Surrogate-model predictions

## Ti2O(10-10) [P-3m1] on GaSe(0001) [P-6m2]
surrogate r²SCAN+rVV10 results
remark: this method failed a lab check: work of separation
ideal work of separation: 2.1 J m⁻²

## SrPd5(10-10) [P6/mmm] on FeBO3(10-11) [R-3c]
surrogate r²SCAN+rVV10 results
remark: this method failed a lab check: work of separation
ideal work of separation: 2 J m⁻²

## R-3c LaCuO3(01-12) on Pnma Cr3C(011)
surrogate r²SCAN+rVV10 results
ideal work of separation: 6.1 J m⁻²

## TaGe2(0001) [P6222] on La2O2Se(0001) [P-3m1]
surrogate r²SCAN+rVV10 results
remark: this method failed a lab check: work of separation
ideal work of separation: 1.54 J m⁻²

## LaZn(110) [Pm-3m] on Ag(110) [Fm-3m]
surrogate r²SCAN+rVV10 results
ideal work of separation: 2.13 J m⁻²

## I4/mmm Y2BiO2(001) on Cmc21 HfGeTe4(010)
surrogate r²SCAN+rVV10 results
remark: this method failed a lab check: work of separation
ideal work of separation: 1.94 J m⁻²

## SrPd5(0001) [P6/mmm] on MoO2(010) [P21/c]
surrogate r²SCAN+rVV10 results
ideal work of separation: 1.83 J m⁻²

## SrNb4O6(001) [P4/mmm] on NbN(10-12) [P-6m2]
surrogate r²SCAN+rVV10 results
ideal work of separation: 2.56 J m⁻²

## TiAl(101) [P4/mmm] on ErMg(100) [Pm-3m]
surrogate r²SCAN+rVV10 results
ideal work of separation: 2.53 J m⁻²

## BaZnO2(01-12) [P3121] on ZnSnAs2(100) [I-42d]
surrogate r²SCAN+rVV10 results
ideal work of separation: 1.33 J m⁻²

## ZrTe2(0001) [P-3m1] on Co2FeAl(111) [Fm-3m]
surrogate r²SCAN+rVV10 results
ideal work of separation: 2.18 J m⁻²

## TiO(20-1) [C2/m] on TmMg(110) [Pm-3m]
surrogate r²SCAN+rVV10 results
ideal work of separation: 2.29 J m⁻²